the β-Ga2O3 (010)/YZn interface was studied in ML-r2SCAN with HSE06 band edges (remark: this method failed a lab check), where its φBn equals 0.06 eV. Within ML-r2SCAN with HSE06 band edges, the InGaAs2 (110)/CoSn2 interface (remark: this method failed a lab check) is found to have a φBn of 0.02 eV.